Estimates, from a fitted model

At room temperature, KNd2Se2F3 has an ML-estimated highest Raman-active frequency of 330 cm⁻¹.